Surrogate-model predictions

## monoclinic HfO2 (P21/c), nearest-neighbor pair of an extra, interstitial Co atom and substitutional Ba on the Hf sublattice
surrogate HSE06 results
remark: shallow levels aren't counted
transition level above valence band (-1/-2): 4.52 eV

## 4H-SiC, O occupying one C site next to Ni on the C sublattice
surrogate HSE06 results
remark: shallow levels aren't counted
ε(+2/+1) − E_V: 1.04 eV

## Hf0.5Zr0.5O2 in hafnia's polar orthorhombic form, with Hf and Zr in alternate (001) planes, nearest-neighbor pair of interstitial O and In at a Zr site
ML-estimated HSE06 results
remark: shallow levels aren't counted
ε(-1/-3) referenced to the valence band edge: 2.41 eV